Neural-network predictions for known or invented materials (not first-principles results)

Calculations on the (010) surface of Ba4Zr4CN5 (C2/m) with ML-r²SCAN yield an adsorption energy of H₂O calculated with the r²SCAN functional of -1.01 eV.